Surrogate-model predictions

| compound | symmetry | case | method | remark | result |
|---|---|---|---|---|---|
| wurtzite ZnO | P63mc | As on O's site next to Be on Zn's site | estimated HSE06 | - | defect-pair binding energy for As_O(+1) + Be_Zn(+1) → As_O–Be_Zn(+2) 1.32 eV |
| tetragonal rutile SnO2 | - | complex of one B atom in place of a host Sn atom and Mg on the Sn sublattice at nearest-neighbour separation | ML-predicted HSE06 | - | complex binding energy with E_F at mid-gap 0.48 eV |
| zinc-blende BN | - | Be_B-Co_i complex | surrogate HSE06 | - | complex binding energy for total charge +1 2.1 eV |
| HfO2 | Pca21 | interstitially diffusing Cd in the +2 charge state, polar orthorhombic | surrogate r2SCAN | - | activation energy for migration 1.59 eV |
| hexagonal La2O3 | - | extra Co atom between lattice sites and the Ge-on-La substitution side by side | surrogate HSE06 | shallow levels aren't counted | transition level above valence band (-3/-4) 4.97 eV |
| diamond-cubic Ge | - | C on Ge's site next to Te on Ge's site | ML-estimated HSE06 | - | binding energy (positive if they attract) (between neutral defects) 0.42 eV |
| bixbyite In2O3 | - | substitutional Ca on the In sublattice next to Ca at an In site | ML-estimated HSE06 | shallow levels aren't counted | 0/-1 ionization level above the VBM 1.18 eV |
| rhombohedral LaAlO3 | - | B at a site normally held by La paired with In substituting for La at nearest-neighbour distance | ML-estimated HSE06 | - | association energy for B_La(0) + In_La(0) → B_La–In_La(0) 0.3 eV |
| 4H-SiC | - | complex of Ag replacing a Si atom and Ti on the Si site | surrogate HSE06 | - | binding energy of the +1 complex 0.07 eV |
| Si-I | - | extra, interstitial Si atom beside a Si interstitial | estimated HSE06 | shallow levels aren't counted | depth of the +1/0 level below the CBM 0.77 eV |
| tetragonal ZrO2 | - | Co in interstitial configuration, q = +1 | surrogate r2SCAN | - | long-range migration barrier 2.04 eV |
| HfZrO4 | Pc | Se_O substitutional defect next to one Li atom in an interstitial position, an ordered alloy | estimated HSE06 | shallow levels aren't counted | thermodynamic charge transition level (+7/+5) from the valence band 0.61 eV |